Estimates from a network trained on simulations for real and hypothetical materials.

[ML-r2SCAN+rVV10] TiCoSb(100) grown on HfS₂(0001) (remark: this method failed a lab check): work of separation = 1.11 J/m²
[ML-r2SCAN with HSE06's shift] glassy Zr₀.₄₅Hf₀.₄₁Al₀.₁₄Ox (remark: a learned potential made the glass; this method failed a lab check): predicted Tauc gap = 5.27 eV
[ML-r²SCAN] AgGeY (P6₃/mmc), (101̄1) surface: surface energy = 1.22 J/m2
[ML-HSE] GeS₂ (P4₂/nmc), F_S defect (remark: further charges may be stable): transition level above valence band (+1/0) = 1.01 eV